ML-DFT-r2SCAN gives CdLi2Cl4(111) (Pbam, #55) an IP of 7.5 eV.